{"compound": "Al2CoZnSi", "space_group": "No. 123", "method": "ML-r2SCAN", "sunlight absorbed by an opaque piece [%]": 43}
{"compound": "In2Cu2Te2O3", "space_group": "No. 33", "method": "ML-r²SCAN+U", "Poisson ratio": 0.33}
{"compound": "La2Zn21Co3Rh18", "space_group": "No. 189", "method": "ML-r2SCAN", "permittivity at 633 nm (ε2)": 23}
{"compound": "CuO2AlTe4", "space_group": "No. 82", "method": "ML-r2SCAN", "largest shear thickness coupling k2 [%]": 5}
{"compound": "Ga4GeSe7", "space_group": "Pc", "method": "ML-r²SCAN + spin-orbit coupling", "conduction spin splitting [meV]": 0}
{"compound": "R-3m Sr3P2O8(0001) on P21/c La2SiO5(10-1)", "method": "ML-r²SCAN+rVV10", "interface dipole [eV]": -1.8}
{"compound": "Ra2LuVO6", "space_group": "Fm-3m", "method": "ML-HSE06", "predicted band gap with spin-orbit coupling [eV]": 2.7}
{"compound": "SrGaNbO5", "space_group": "No. 15", "method": "ML-r²SCAN shifted to the HSE06 gap", "birefringence at long wavelengths": 0.05}
{"compound": "W3VCr4", "space_group": "No. 123", "method": "ML-r2SCAN", "permittivity at 633 nm (ε1)": 10}
{"compound": "Mn3As20B6", "space_group": "No. 225", "method": "ML-r2SCAN", "vibrational free energy (100 K) [meV/atom]": 43}
{"compound": "a-HfO2-TiO2-SrO (molar ratio 75:18:7)", "method": "ML-r²SCAN+rVV10", "remark": "a learned potential made the glass", "mean bond length [Å]": 2.12}
{"compound": "RbLiTlF6", "space_group": "No. 163", "method": "ML-r²SCAN shifted to the HSE06 gap", "refractive index at 589 nm (across c)": 1.5}
{"compound": "Ba3Ca3Cu5Ni5As10", "space_group": "No. 164", "method": "ML-r2SCAN", "interband ε2 (1 eV)": 17}
{"compound": "K3Rb3TaNbF16", "space_group": "P63mc", "method": "ML-r²SCAN + spin-orbit coupling", "valence spin splitting [meV]": 0.0}
{"compound": "cubic ZnSe(110)/cubic AlSb(110)", "method": "ML-r²SCAN+rVV10", "interface dipole [eV]": 0.0}
{"compound": "Sc2Hf3Ir3Cu2Sn2Bi3", "space_group": "No. 160", "method": "ML-r2SCAN", "Young's modulus [GPa]": 157}
{"compound": "LiRa2OsO6", "space_group": "No. 225", "method": "ML-r2SCAN", "interband ε2 (1 eV)": 0.17}
{"compound": "W6Co16Si7", "space_group": "No. 225", "method": "ML-r2SCAN", "rms Fermi velocity [×10⁵ m/s]": 1.4}
{"compound": "CoPt2Ni", "space_group": "No. 123", "method": "ML-r2SCAN", "sunlight absorbed by an opaque piece [%]": 29}
{"compound": "Ce2SiO4Se", "space_group": "No. 57", "method": "ML-HSE06", "electronic polarisability [Å³ per formula unit]": 16}
{"compound": "ScZrRuRh", "space_group": "No. 216", "method": "ML-r2SCAN", "sunlight absorbed by an opaque piece [%]": 43}
{"compound": "Ti3WO8", "space_group": "No. 6", "method": "ML-r²SCAN+U", "bulk over shear modulus": 2.3}
{"compound": "Lu3Bi2N3O15", "space_group": "Pc", "method": "ML-r²SCAN+rVV10", "mean phonon frequency [cm-1]": 452}
{"compound": "Sr2PdSn", "space_group": "No. 38", "method": "ML-r2SCAN", "lowest plasma frequency [eV]": 1.6}